amorphous ZrO2–SrO–TiO2 (54 mol% ZrO2, 23 mol% SrO, 23 mol% TiO2) | ML-r2SCAN (remark: a learned potential made the glass) | εs 20.4
amorphous H26N4Si70 (ρ = 1.890 g/cm³) | ML-r2SCAN (remark: a learned potential made the glass) | εs 11.0
Ti6AlBi intermetallic (No. 187), (10-12) face | ML-RPBE | hydrogen adsorption energy calculated with the RPBE functional -1.08 eV
sodium indium silver telluride (NaIn2AgTe4) (No. 122) | ML-r2SCAN | estimated band gap 1.10 eV
amorphous TiO2-Bi2O3 (molar ratio 92.5:7.5) | ML-r2SCAN with HSE06's shift (remark: a learned potential made the glass; this method failed a lab check) | estimated Tauc gap 3.80 eV
monazite-type lanthanum orthovanadate, hydrogen at an interstitial site | ML-r2SCAN with HSE06 band edges (remark: further charges may be stable) | (+/0) donor level above the valence band 3.62 eV
C14H11NO4 (No. 2) | ML-r2SCAN+rVV10 | mh* 8.6 m₀
hafnium titanium rhodium sulfide (Hf8TiRh6S) (No. 47) | ML-r2SCAN | free-carrier plasma frequency 3.51 eV